Estimates for ideal, clean interfaces

- La(111)–MoB(110) interface: surrogate r²SCAN+rVV10 (remark: this method has passed no lab check, and failed one on pairs that react) work of separation 3.06 J/m²
- YMg(100) on GdGaO₃(001): surrogate r²SCAN+rVV10 (remark: this method failed a lab check: work of separation) work of separation 2.7 J/m²
- HfN(100) on MgTe₂(100): surrogate r²SCAN+rVV10 (remark: this method failed a lab check: work of separation) work of separation 1.26 J/m²
- In(001) on Y₂C(0001): surrogate r²SCAN+rVV10 work of separation 2.19 J/m²